orthorhombic ReGaTe2O9(011) [P212121], from the bulk band edges | ML-HSE06 hybrid DFT | E_vac − E_VBM: 8.4 eV
WSi on amorphous SiO2 | ML-r2SCAN meta-GGA (remark: a learned potential made the glass) | unrelaxed W_sep: 0.5 J/m^2
orthorhombic Lu2Ca3Ge5 [Cmcm] | ML-r2SCAN meta-GGA | formation energy per atom: -0.8 eV atom⁻¹
Ba5Ti2As6 [P-1], (010) surface | ML-r2SCAN meta-GGA | E_vac − E_VBM: 2.9 eV
monolayer GaTe on Mg(10-10) | ML-r2SCAN+rVV10 | unrelaxed work of adhesion: 0.3 J/m^2
LaY0.75Sc0.25O3/CaSnO3 heterostructure, coherently strained to (001)-oriented CaZrO3 | an ML model of a dielectric-dependent hybrid + spin-orbit coupling (remark: this method failed a lab check) | valence-band edge of LaSc0.25Y0.75O3 above that of CaSnO3: 0.8 eV
orthorhombic Mg4Ag3(100) [Immm] | ML-r2SCAN meta-GGA | specific surface energy: 1.0 J/m^2
orthorhombic SnAl4Te7 [Pmn21] | ML-r2SCAN+rVV10 (remark: without LO-TO splitting) | top zone-centre optical mode: 369 cm⁻¹
monoclinic Zn2HgMgSe4 [Pm], temperature: 300 | ML-r2SCAN meta-GGA | mean κ_lat at 300 K with no phonon–isotope scattering (r2SCAN phonon BTE): 1.9 W/m-K
2L-NbTe2 | ML-r2SCAN+rVV10 (remark: this method failed a lab check) | ideal work of separation: 0.45 J/m^2
hexagonal Ti [P63/mmc], dilute Ru impurity | ML-r2SCAN meta-GGA | heat of solution ΔH_sol from the pure element: -0.2 eV
InAs0.375P0.625/InP0.4375Sb0.5625 on InP(110) | ML-HSE06 + spin-orbit coupling (remark: this method failed a lab check) | conduction-band edge of InP0.4375Sb0.5625 above that of InAs0.375P0.625: 0.2 eV